Estimates for ideal, clean interfaces

With ML-estimated r²SCAN+rVV10, we obtain for Fm-3m Pt(100) on Fd-3m YNi2(100) a work of separation of 4.5 J/m2. With ML-estimated r²SCAN+rVV10, we obtain for trigonal SrMg2As2(0001) deposited on orthorhombic Ag3PS4(010) a work of separation of 0.7 J/m2. With ML-estimated r²SCAN+rVV10, we obtain for P-3m1 TiSe2(0001) on F-43m GaSb(110) (remark: this method failed a lab check: work of separation) a work of separation of 0.3 J/m2. Calculations on C15 NdMg2(111) deposited on hexagonal Na3Sb(10-10) with ML-estimated r²SCAN+rVV10 (remark: this method failed a lab check: work of separation) yield a work of separation of 0.7 J/m2. With ML-estimated r²SCAN+rVV10, we obtain for monoclinic TaSe3(001) deposited on orthorhombic ScAlO3(100) (remark: this method failed a lab check: work of separation) a work of separation of 0.6 J/m2. Calculations on the Mo(110)–W2B(101) interface with ML-estimated r²SCAN+rVV10 (remark: this method has passed no lab check, and failed one on pairs that react) yield a work of separation of 5.5 J/m2. Calculations on cubic BaMoO3(100) deposited on orthorhombic PbZrO3(001) with ML-estimated r²SCAN+rVV10 (remark: this method failed a lab check: work of separation) yield a work of separation of 2.5 J/m2. With ML-estimated r²SCAN+rVV10, we obtain for hexagonal NbAu2(11-20) deposited on orthorhombic CrB(111) a work of separation of 3.9 J/m2. With ML-estimated r²SCAN+rVV10, we obtain for the Mo(110)–LaInO3(001) interface (remark: this method failed a lab check: a work of adhesion's change between two substrates) a work of separation of 2.6 J/m2. With ML-estimated r²SCAN+rVV10, we obtain for fcc Cu(111) deposited on rhombohedral Ga2O3(0001) (remark: this method failed a lab check: work of separation) a work of separation of 1.3 J/m2. Calculations on cubic BaNbO3(100) deposited on cubic ScF3(100) with ML-estimated r²SCAN+rVV10 (remark: this method failed a lab check: work of separation) yield a work of separation of 0.9 J/m2. Calculations on TaN(10-10) (P-62m) deposited on cubic LaPd3(100) with ML-estimated r²SCAN+rVV10 yield a work of separation of 3.4 J/m2.